These calculated values have been blurred a little, so none is exact

monoclinic ZrO2 [P21/c], Hf on Zr's site next to interstitial O; approximate hybrid DFT (HSE06); binding energy of the complex (neutral pair from neutral constituents, energy released on pairing) -0.62 eV
m-hafnium(IV) oxide, Ca incorporated on the Hf sublattice adjacent to C incorporated on the O sublattice (CaHf–CO); approximate hybrid DFT (HSE06) (remark: the host may rearrange around Ca_Hf(0)); binding energy of the complex (neutral pair from neutral constituents, energy released on pairing) 5.04 eV
diamond cubic elemental silicon [Fd3̄m, no. 227], substitutional Zn adjacent to substitutional Se (ZnSi–SeSi); approximate hybrid DFT (HSE06); binding energy of the complex ((Se_Si-Zn_Si)⁰ formed from Se_Si⁺¹ + Zn_Si⁻¹, energy released on pairing) 2.76 eV
monoclinic gallium sesquioxide, Ti incorporated on the Ga sublattice adjacent to Ge incorporated on the Ga sublattice (TiGa–GeGa); approximate hybrid DFT (HSE06); binding energy of the complex ((Ge_Ga-Ti_Ga)⁺¹ formed from Ge_Ga⁺¹ + Ti_Ga⁰, energy released on pairing) -0.45 eV